# A fitted model's guesses for real and hypothetical materials (not simulated directly)

* La3Mg6Zr2Nb4Pd6 (C2/m): ML-r2SCAN imaginary part of the interband dielectric function at 5 eV 7.07
* CsCu4P2 (R-3m): ML-r2SCAN imaginary part of the interband dielectric function at 5 eV 6.75
* Pd5ZnNi2 (I4/mmm): ML-r2SCAN imaginary part of the interband dielectric function at 5 eV 5.34
* Sc2In2Mg (Immm): ML-r2SCAN imaginary part of the interband dielectric function at 5 eV 9.0
* Y3Ga8 (Immm): ML-r2SCAN imaginary part of the interband dielectric function at 5 eV 8.7
* V5WRu2 (I4/mmm): ML-r2SCAN imaginary part of the interband dielectric function at 5 eV 12.9
* Ir6Rh5P2 (P-62m): ML-r2SCAN imaginary part of the interband dielectric function at 5 eV 8.10
* Ta3Mn2AgTe5Rh3Se8 (Pmmm): ML-r2SCAN imaginary part of the interband dielectric function at 5 eV 8.38
* ZrMnAu2 (C222): ML-r2SCAN imaginary part of the interband dielectric function at 5 eV 8.7
* La5Y5Te10Se2S2 (C2/m): ML-r2SCAN+rVV10 imaginary part of the interband dielectric function at 5 eV 9.0
* LaHfZnIr2 (I-4m2): ML-r2SCAN imaginary part of the interband dielectric function at 5 eV 9.0
* Sc6SnGe2Se3 (P1): ML-r2SCAN imaginary part of the interband dielectric function at 5 eV 7.74